Estimates for ideal, clean interfaces

compound & theory & ideal work of separation [J/m2] \\
\hline
hexagonal C(0001) deposited on orthorhombic Ta$_{3}$S$_{2}$(010) & ML-estimated r²SCAN+rVV10 & 0.34 \\